Estimated by a model fitted to DFT

* β-Si3N4, Ag on Si's site next to C on N's site: estimated HSE06 (remark: shallow levels aren't counted) CBM-referenced depth of ε(0/-1) 3.92 eV
* wurtzite GaN (P63mc), Cd on Ga's site next to interstitial O: ML-predicted HSE06 (remark: shallow levels aren't counted) 0/-1 level below the conduction band minimum 2.01 eV
* InGaZnO4 (P2/m), Sr at a site normally held by Ga immediately neighbouring one Mg atom in place of a host In atom, an ordered alloy: estimated HSE06 (remark: shallow levels aren't counted) energy of the +1/0 transition below the conduction band bottom 2.63 eV
* C (Fd-3m), Mg substituting for C paired with an interstitial F atom at nearest-neighbour distance: ML-HSE06 (remark: shallow levels aren't counted) -1/-2 level below the conduction band minimum 1.39 eV
* bixbyite Y2O3, Li atom occupying an Y site beside Ge substituting for Y: ML-predicted HSE06 (remark: shallow levels aren't counted) transition level below conduction band (0/-1) 4.37 eV
* zinc-blende CdTe, single Zn atom replacing Cd as a nearest neighbour of interstitial Ni: ML-predicted HSE06 (remark: shallow levels aren't counted) +2/+1 level below the conduction band minimum 1.17 eV
* wurtzite ZnO, single N interstitial immediately neighbouring interstitial C: surrogate HSE06 (remark: shallow levels aren't counted) energy of the +1/0 transition below the conduction band bottom 0.26 eV
* 3C-SiC, nearest-neighbour pair of one Co atom in place of a host C atom and B at a site normally held by C: surrogate HSE06 (remark: shallow levels aren't counted) energy of the +2/+1 transition below the conduction band bottom 1.46 eV
* bixbyite In2O3 (Ia-3), complex of S at an O site and the O vacancy: surrogate HSE06 (remark: shallow levels aren't counted) CBM-referenced depth of ε(+8/+4) 2.37 eV
* monoclinic ZrO2, 1NN complex of the Sr_Zr substitutional defect with one Cu atom in an interstitial position: ML-HSE06 (remark: shallow levels aren't counted) E_C − ε(0/-1) 2.43 eV
* Cu2O (Pn-3m), complex of Zn occupying one Cu site and the Ga_Cu substitutional defect at nearest-neighbour separation: ML-estimated HSE06 (remark: shallow levels aren't counted) depth of the +1/0 level below the CBM 0.42 eV
* α-Al2O3 (R-3c), interstitial Cu next to interstitial O: ML-predicted HSE06 (remark: shallow levels aren't counted) depth of the +1/0 level below the CBM 4.37 eV
* hafnon (HfSiO4), complex of substitutional Hf on the Si site and the Re-on-Hf substitution at nearest-neighbour separation: ML-estimated HSE06 (remark: shallow levels aren't counted) transition level below conduction band (-1/-2) 1.32 eV
* wurtzite BeO, nearest-neighbour configuration of substitutional Ta on the Be site and one P atom in place of a host O atom: surrogate HSE06 (remark: shallow levels aren't counted) distance of the 0/-1 level below the conduction band 1.6 eV
* wurtzite AlN, Zn replacing an Al atom beside Fe on the Al site: ML-predicted HSE06 (remark: shallow levels aren't counted) 0/-1 level below the conduction band minimum 4.45 eV
* beta-Ga2O3, Cr interstitial with a single F interstitial as its nearest neighbour: ML-predicted HSE06 (remark: shallow levels aren't counted) distance of the +3/+2 level below the conduction band 3.87 eV